Machine-learning estimates, not calculations

When fcc Au(100) deposited on orthorhombic Na₂PtO₂(010) is calculated with ML-estimated r2SCAN+rVV10 (remark: this method failed a lab check: work of separation), the W_sep is 1.3 J/m^2.
When tetragonal Cu₂HgSiTe₄(001) deposited on cubic LiI(100) is calculated with ML-estimated r2SCAN+rVV10, the W_sep is 0.38 J/m^2.
When B2 PrMg(100) deposited on monoclinic Bi₂In₄S₉(100) is calculated with ML-estimated r2SCAN+rVV10 (remark: this method failed a lab check: work of separation), the W_sep is 2.42 J/m^2.
We ran ML-estimated r2SCAN+rVV10 on tetragonal W₂B(001) deposited on tetragonal InGaP₂(001) [zincblende (100)] (remark: this method failed a lab check: work of separation) and found that its W_sep is 3.68 J/m^2.
When P4/mbm Hf3Si2(100) on I4/mcm Ta2Si(101) is calculated with ML-estimated r2SCAN+rVV10, the W_sep is 3.76 J/m^2.
When Fm-3m Co2MnGe(100) on Pm-3m TmMg(110) is calculated with ML-estimated r2SCAN+rVV10, the W_sep is 3.81 J/m^2.
We ran ML-estimated r2SCAN+rVV10 on tetragonal Y₂BiO₂(001) deposited on tetragonal PdHg(101) and found that its W_sep is 2.58 J/m^2.
We ran ML-estimated r2SCAN+rVV10 on monoclinic Sr₂Ru₃O₁₀(100) deposited on cubic LaMg(111) and found that its W_sep is 4.2 J/m^2.
When hexagonal Ta₄AlC₃(0001) deposited on cubic SrS(100) is calculated with ML-estimated r2SCAN+rVV10 (remark: this method failed a lab check: work of separation), the W_sep is 1.08 J/m^2.
When a Mg(0001) coating on Y₂SiO₅(001) is calculated with ML-estimated r2SCAN+rVV10 (remark: this method failed a lab check: a work of adhesion's change between two substrates), the W_sep is 0.8 J/m^2.
We ran ML-estimated r2SCAN+rVV10 on orthorhombic Ni₂Ge(001) deposited on orthorhombic IrSi(101) and found that its W_sep is 3.61 J/m^2.
When a Rh(111) coating on NbSi₂(0001) is calculated with ML-estimated r2SCAN+rVV10 (remark: this method has passed no lab check, and failed one on pairs that react), the W_sep is 5.01 J/m^2.
We ran ML-estimated r2SCAN+rVV10 on tetragonal SrGa₄(112) deposited on hexagonal WC(101̄0) and found that its W_sep is 2.45 J/m^2.
We ran ML-estimated r2SCAN+rVV10 on fcc Cu(110) deposited on tetragonal MnIr(112) and found that its W_sep is 3.56 J/m^2.
We ran ML-estimated r2SCAN+rVV10 on Pm-3m RuAl(110) on P-3m1 Hf2N2S(01-11) (remark: this method failed a lab check: work of separation) and found that its W_sep is 2.19 J/m^2.
When cubic TaIr₃(100) deposited on tetragonal Zr₅Te₄(110) is calculated with ML-estimated r2SCAN+rVV10, the W_sep is 2.7 J/m^2.
We ran ML-estimated r2SCAN+rVV10 on a Na(110) coating on OsO₂(110) (remark: this method has passed no lab check, and failed one on pairs that react) and found that its W_sep is 1.64 J/m^2.
When I41/amd MoB(001) on P3121 IrGe4(0001) is calculated with ML-estimated r2SCAN+rVV10, the W_sep is 2.81 J/m^2.
We ran ML-estimated r2SCAN+rVV10 on cubic Fe(110) deposited on orthorhombic SrZrO₃(001) (remark: this method failed a lab check: work of separation) and found that its W_sep is 1.69 J/m^2.
When Im-3m Ir3Ge7(100) on I4/mcm SrS2(112) is calculated with ML-estimated r2SCAN+rVV10 (remark: this method failed a lab check: work of separation), the W_sep is 1.05 J/m^2.
We ran ML-estimated r2SCAN+rVV10 on Pnnm RuAs2(101) on P4/nmm BiOF(001) and found that its W_sep is 0.45 J/m^2.
We ran ML-estimated r2SCAN+rVV10 on Pm-3m Pd3Sn(100) on Im-3m Mo(100) and found that its W_sep is 4.36 J/m^2.
When rhombohedral B₁₃C₂(011̄2) deposited on orthorhombic Ta₃N₅(110) is calculated with ML-estimated r2SCAN+rVV10 (remark: this method failed a lab check: work of separation), the W_sep is 2.75 J/m^2.
We ran ML-estimated r2SCAN+rVV10 on a CuAu(101) coating on baddeleyite-type ZrO₂(1̄11) (remark: this method failed a lab check: a work of adhesion's change between two substrates) and found that its W_sep is 0.86 J/m^2.
When hexagonal Ti₂GaC(0001) deposited on monoclinic NbSb₂(001) is calculated with ML-estimated r2SCAN+rVV10, the W_sep is 3.84 J/m^2.
When fluorite-type DyH₂(110) deposited on cubic CsF(110) is calculated with ML-estimated r2SCAN+rVV10 (remark: this method failed a lab check: work of separation), the W_sep is 0.54 J/m^2.
We ran ML-estimated r2SCAN+rVV10 on hexagonal MoC(101̄0) deposited on cubic MgAu(100) and found that its W_sep is 2.9 J/m^2.
We ran ML-estimated r2SCAN+rVV10 on a Sb(0001) coating on SrVO₃(110) (remark: this method has passed no lab check, and failed one on pairs that react) and found that its W_sep is 0.37 J/m^2.
When tetragonal XeF₂(101) deposited on cubic KBr(100) is calculated with ML-estimated r2SCAN+rVV10, the W_sep is 0.18 J/m^2.
When tetragonal Pd₄S(110) deposited on cubic MgS(100) is calculated with ML-estimated r2SCAN+rVV10 (remark: this method failed a lab check: work of separation), the W_sep is 1.46 J/m^2.
We ran ML-estimated r2SCAN+rVV10 on monoclinic Ni₃Sn₄(001) deposited on trigonal SrMg₂As₂(0001) (remark: this method failed a lab check: work of separation) and found that its W_sep is 1.08 J/m^2.
We ran ML-estimated r2SCAN+rVV10 on Pm-3n V3Sb(110) on P3121 BiPO4(10-10) (remark: this method failed a lab check: work of separation) and found that its W_sep is 2.57 J/m^2.